# ML estimates (not first-principles results)

Calculations on non-crystalline SiO2-B2O3-Y2O3-ZrO2 (11.6 mol% B2O3, 10.4 mol% Y2O3 and 8.5 mol% ZrO2, balance SiO2) with ML-r²SCAN+rVV10 (remark: a learned potential made the glass) yield a formation energy of -3.08 eV per atom.
With ML-r²SCAN+rVV10, we obtain for non-crystalline WO3/Ga2O3-doped SnO2 (13.3 mol% WO3 and 11.1 mol% Ga2O3) (remark: a learned potential made the glass) a formation energy of -1.84 eV per atom.
Calculations on non-crystalline Si0.67H0.18N0.15 (2.412 g/cm3) with ML-r²SCAN+rVV10 (remark: a learned potential made the glass) yield a formation energy of -0.06 eV per atom.
Calculations on non-crystalline Na2O-SiO2-Li2O (43.8 mol% SiO2 and 7.8 mol% Li2O, balance Na2O) with ML-r²SCAN+rVV10 (remark: a learned potential made the glass) yield a formation energy of -2.46 eV per atom.
Calculations on non-crystalline Al2O3-SiO2-GeO2-B2O3 (32.1 mol% Al2O3, 22.9 mol% GeO2 and 10.7 mol% B2O3, balance SiO2) with ML-r²SCAN+rVV10 (remark: a learned potential made the glass) yield a formation energy of -2.75 eV per atom.
With ML-r²SCAN+rVV10, we obtain for non-crystalline La2O3-Sc2O3-ZrO2 (23.6 mol% Sc2O3 and 18.2 mol% ZrO2, balance La2O3) (remark: a learned potential made the glass) a formation energy of -3.73 eV per atom.
With ML-r2SCAN, we obtain for a-Fe24Mo22W30Zr24 (remark: a learned potential made the glass) a formation energy of 0.27 eV per atom.
Calculations on non-crystalline Si0.64N0.36 (2.725 g/cm3) with ML-r²SCAN+rVV10 (remark: a learned potential made the glass) yield a formation energy of -0.51 eV per atom.
With ML-r²SCAN+rVV10, we obtain for non-crystalline La0.95W0.05O1.575 (remark: a learned potential made the glass) a formation energy of -3.61 eV per atom.
With ML-r²SCAN+rVV10, we obtain for amorphous P38Ga24Ge20Ta18 oxide (remark: a learned potential made the glass) a formation energy of -2.32 eV per atom.
With ML-r²SCAN+rVV10, we obtain for amorphous Al34Ga30Mg28Mo8 oxide (remark: a learned potential made the glass) a formation energy of -2.69 eV per atom.
Calculations on amorphous Ni49Si35Mo9Ca7 with ML-r2SCAN (remark: a learned potential made the glass) yield a formation energy of -0.36 eV per atom.
With ML-r²SCAN+rVV10, we obtain for non-crystalline As8Ge27Se28Te37 (remark: a learned potential made the glass) a formation energy of -0.03 eV per atom.
With ML-r²SCAN+rVV10, we obtain for non-crystalline Nb2O5-HfO2 (41.8 mol% Nb2O5, balance HfO2) (remark: a learned potential made the glass) a formation energy of -3.18 eV per atom.
Calculations on amorphous Ta83W17 oxide with ML-r²SCAN+rVV10 (remark: a learned potential made the glass) yield a formation energy of -2.88 eV per atom.
Calculations on non-crystalline Si0.64Zr0.26Ca0.1OxNy (N/(N+O) = 0.26) with ML-r²SCAN+rVV10 (remark: a learned potential made the glass) yield a formation energy of -2.64 eV per atom.